{"compound": "melt-quenched amorphous W₀.₃₄Te₀.₂Se₀.₂S₀.₂₆", "method": "ML-r2SCAN+rVV10", "remark": "a learned potential made the glass", "density [g/cm3]": 7.55}
{"compound": "amorphous In37W29S22Bi12 oxide", "method": "ML-r2SCAN+rVV10", "remark": "a learned potential made the glass", "density [g/cm3]": 5.80}
{"compound": "a-Ta₀.₅₆Al₀.₃₂Ni₀.₁₂", "method": "ML-r2SCAN meta-GGA", "remark": "a learned potential made the glass", "density [g/cm3]": 11.87}
{"compound": "melt-quenched amorphous SiLaBOxNy (Si:La:B = 80:14:6, O:N = 63:37)", "method": "ML-r2SCAN+rVV10", "remark": "a learned potential made the glass", "density [g/cm3]": 3.25}
{"compound": "melt-quenched amorphous Sn₀.₁Te₀.₇₃S₀.₁₇", "method": "ML-r2SCAN+rVV10", "remark": "a learned potential made the glass", "density [g/cm3]": 5.42}
{"compound": "melt-quenched amorphous In₀.₈₂Si₀.₁₂Zr₀.₀₆O₁.₅₉", "method": "ML-r2SCAN+rVV10", "remark": "a learned potential made the glass", "density [g/cm3]": 6.28}
{"compound": "melt-quenched amorphous Bi₀.₁₉Se₀.₈₁", "method": "ML-r2SCAN+rVV10", "remark": "a learned potential made the glass", "density [g/cm3]": 5.12}
{"compound": "amorphous Si63K32Mg5 oxide", "method": "ML-r2SCAN+rVV10", "remark": "a learned potential made the glass", "density [g/cm3]": 2.29}
{"compound": "amorphous Hf-Ga-Al-O (cation ratio Hf:Ga:Al = 80:11:9)", "method": "ML-r2SCAN+rVV10", "remark": "a learned potential made the glass", "density [g/cm3]": 8.68}
{"compound": "melt-quenched amorphous Ge₀.₇₁Zr₀.₁₅W₀.₁₄O₂.₁₄", "method": "ML-r2SCAN+rVV10", "remark": "a learned potential made the glass", "density [g/cm3]": 4.21}
{"compound": "melt-quenched amorphous Mg₀.₄₄Nb₀.₄Si₀.₁₆O₁.₇₆", "method": "ML-r2SCAN+rVV10", "remark": "a learned potential made the glass", "density [g/cm3]": 3.92}
{"compound": "a-Bi₀.₈₁Zr₀.₀₆P₀.₁₃", "method": "ML-r2SCAN+rVV10", "remark": "a learned potential made the glass", "density [g/cm3]": 7.41}
{"compound": "amorphous W41Hf24In22Zn13 oxide", "method": "ML-r2SCAN+rVV10", "remark": "a learned potential made the glass", "density [g/cm3]": 6.85}
{"compound": "amorphous Ge83Zr11Ti6 oxide", "method": "ML-r2SCAN+rVV10", "remark": "a learned potential made the glass", "density [g/cm3]": 3.80}
{"compound": "amorphous Nb66Ta31Ti3", "method": "ML-r2SCAN meta-GGA", "remark": "a learned potential made the glass", "density [g/cm3]": 10.52}
{"compound": "amorphous Si76Y14P10 oxide", "method": "ML-r2SCAN+rVV10", "remark": "a learned potential made the glass", "density [g/cm3]": 2.65}
{"compound": "amorphous Ge27As16S33Se24", "method": "ML-r2SCAN+rVV10", "remark": "a learned potential made the glass", "density [g/cm3]": 3.66}
{"compound": "melt-quenched amorphous In₀.₅₉Hf₀.₂₂Sn₀.₁₉O₁.₇₀₅", "method": "ML-r2SCAN+rVV10", "remark": "a learned potential made the glass", "density [g/cm3]": 7.41}
{"compound": "melt-quenched amorphous Si₀.₄₂Ti₀.₃₄Ga₀.₂₄O₁.₈₈", "method": "ML-r2SCAN+rVV10", "remark": "a learned potential made the glass", "density [g/cm3]": 3.21}
{"compound": "melt-quenched amorphous Fe₀.₁₄Sb₀.₂₄Te₀.₆₂", "method": "ML-r2SCAN+rVV10", "remark": "a learned potential made the glass", "density [g/cm3]": 5.80}
{"compound": "melt-quenched amorphous TiGeOxNy (Ti:Ge = 91:9, O:N = 10:90)", "method": "ML-r2SCAN+rVV10", "remark": "a learned potential made the glass", "density [g/cm3]": 4.32}
{"compound": "melt-quenched amorphous Ni₀.₆B₀.₂₁P₀.₁₉", "method": "ML-r2SCAN meta-GGA", "remark": "a learned potential made the glass", "density [g/cm3]": 7.08}
{"compound": "melt-quenched amorphous Si₀.₆₄Ga₀.₃₆O₁.₈₂", "method": "ML-r2SCAN+rVV10", "remark": "a learned potential made the glass", "density [g/cm3]": 2.95}
{"compound": "melt-quenched amorphous As₀.₁₃Sb₀.₃Se₀.₅₇", "method": "ML-r2SCAN+rVV10", "remark": "a learned potential made the glass", "density [g/cm3]": 5.04}
{"compound": "melt-quenched amorphous Zr₀.₈₂La₀.₁₈O₁.₉₁", "method": "ML-r2SCAN+rVV10", "remark": "a learned potential made the glass", "density [g/cm3]": 5.66}
{"compound": "amorphous Ni76Mg24 oxide", "method": "ML-r2SCAN+rVV10", "remark": "a learned potential made the glass", "density [g/cm3]": 4.98}
{"compound": "amorphous Zr49Bi30Te21 oxide", "method": "ML-r2SCAN+rVV10", "remark": "a learned potential made the glass", "density [g/cm3]": 6.26}
{"compound": "amorphous Al55Si28Ti17 oxide", "method": "ML-r2SCAN+rVV10", "remark": "a learned potential made the glass", "density [g/cm3]": 2.99}
{"compound": "a-Nb₀.₅₉Ag₀.₁₆Ge₀.₂Sb₀.₀₅", "method": "ML-r2SCAN+rVV10", "remark": "a learned potential made the glass", "density [g/cm3]": 8.36}
{"compound": "amorphous Si52Mg48 oxynitride with 48% N", "method": "ML-r2SCAN+rVV10", "remark": "a learned potential made the glass", "density [g/cm3]": 2.89}
{"compound": "amorphous W58Y17P13La12", "method": "ML-r2SCAN meta-GGA", "remark": "a learned potential made the glass", "density [g/cm3]": 11.44}
{"compound": "melt-quenched amorphous Hf₀.₅₅Si₀.₃₃Ba₀.₁₂O₁.₈₈", "method": "ML-r2SCAN+rVV10", "remark": "a learned potential made the glass", "density [g/cm3]": 6.43}